Machine-learned estimates follow: all values approximate what the named method would give, and none is a calculation or measurement. Some random noise has been added.

With ML-predicted r2SCAN+rVV10, the work of separation (relaxed separated slabs minus the joined interface, per unit area, with the impurity on its preferred side) for the Zn(0001)-on-NbB(111) (CrB structure) interface carrying C at 8.5 atoms per nm² (remark: this method has passed no lab check, and failed one on pairs that react) is about 0.9 J/m2.
This section concerns Cd(0001) bonded to HfO2(001) (tetragonal zirconia structure) with Cl at 5.6 atoms per nm² in between (remark: not checked against measurements), whose impurity-modified work of separation in ML-predicted r2SCAN is about 0.4 J/m².
ML-predicted r2SCAN+rVV10 predicts the work of separation after relaxation for the Au(111)/MgWO4(010) (wolframite structure) interface after the addition of O at 0.65 monolayer coverage (remark: this method failed a lab check: a work of adhesion's change between two substrates) to be 0.33 J/m2.
In the case of Si2N2O(110) (sinoite structure) covered first with 8.9 atoms of C per square nanometre and then with Tl(0001) (remark: not checked against measurements), the work of separation (relaxed, with the impurity staying on whichever surface gives the lower energy) from ML-predicted r2SCAN is 1.0 J/m2.
[ML-predicted r2SCAN] The relaxed separation work for the Cu(111)-on-B-ended CuAl2-type Mo2B(001) interface carrying S at an areal density of 12.3 nm^-2 (remark: not checked against measurements) is about 1.2 J/m2.
We report the ML-predicted r2SCAN relaxed separation energy per unit area for Ir(001)/LiTaO3(10-10) (lithium niobate structure) with 1/3 ML of B between film and substrate (remark: not checked against measurements) as about 0.9 J/m2.
If you need the relaxed interfacial work of separation for the W(110)-on-C-ended W2C(110) (ζ-Fe2N structure) interface carrying S at 7.5 atoms per nm² (remark: not checked against measurements), ML-predicted r2SCAN gives 0.90 J/m2.
Going by ML-predicted r2SCAN, the interfacial work of separation (both surfaces relaxed, impurity retained by the one that binds it more strongly) for an interface holding Cl at an areal density of 7.9 nm^-2 between Pt3Sn(111) and fluorite-type CaF2(111) (remark: not checked against measurements) should be about 0.2 J/m².
Using ML-predicted r2SCAN, we find that the work of adhesion (energy per area to part the interface into relaxed surfaces, leaving the impurity where the energy is lower) for S-ended Ti2SC(0001) (211 MAX structure) covered first with 2.8 atoms/nm² of Ti and then with Sb(0001) (remark: not checked against measurements) is 0.8 J/m2.
In the ML-predicted r2SCAN description of Zn(0001)/SiO2(100) (rutile structure) with 1.1e15 S atoms per square centimetre between film and substrate (remark: not checked against measurements), the work of separation (relaxed, with the impurity staying on whichever surface gives the lower energy) is 0.51 J/m2.
For Sn(100) bonded to ZrN(001) (rock salt structure) with B at 1/2 monolayer coverage in between (remark: this method has passed no lab check, and failed one on pairs that react), the relaxed interfacial work of separation expected from ML-predicted r2SCAN+rVV10 is 1.53 J/m2.
Note on the Sb(0001)/NiGe(011) (MnP structure) interface after the addition of Cl at a coverage of 2.11 ML (remark: this method has passed no lab check, and failed one on pairs that react): work of adhesion (energy per area to part the interface into relaxed surfaces, leaving the impurity where the energy is lower) with ML-predicted r2SCAN+rVV10 is 0.8 J/m².
ML-predicted r2SCAN predicts the relaxed work of separation (impurity left on the energetically preferred surface) for Pb(001) deposited over 4.7e14 atoms/cm² of Si on Pd2Si(10-11) (Fe2P structure) (remark: not checked against measurements) to be about 0.9 J/m2.
For the relaxed adhesion energy (work per area to split the interface, minimized over which surface keeps the impurity) for the Co(0001)/rock salt-type TiC(110) boundary decorated with a sheet density of 6.6e14 N atoms per cm² (remark: this method has passed no lab check, and failed one on pairs that react), the ML-predicted r2SCAN+rVV10 value is 3.3 J/m2.
